Estimates, from a fitted model

Columns: ML-estimated dielectric constant; ML-estimated bulk modulus B [gigapascals]
Nd4Ge2S3O7: 15.6 107
RuPbClO4: 18.5 37.1
Cs2Sr3Cr9O22: 11.0 58
AgF6IrNi: 5.4 66
LaSI: 12.6 37.2
Ba2Cu(ClO)2: 9.5 55
Sr2YSbO6: 16.1 144
Ca3NiNb2O9: 24.0 154
SrLaGaS4: 13.9 48.2
CsSb5O8: 12.8 28.4
Sr5NbI3O15: 13.3 57
Ca4Y0.9Ho0.1B3O10: 10.4 102
VCoO4: 9.9 85
I2O7: 7.6 28.2
Ba2GdRuO6: 26.6 134
Ca3In2N5Br2: 14.0 65